Estimates for ideal, clean interfaces

[ML-predicted r2SCAN+rVV10] HfW2(111) (Fd-3m) deposited on Mo2C(010) (Pbcn): ideal work of separation = 5.54 J/m^2
[ML-predicted r2SCAN+rVV10] CaZn2As2(10-11) (P-3m1) deposited on Ba2Bi2O5(100) (P21/c): ideal work of separation = 0.74 J/m^2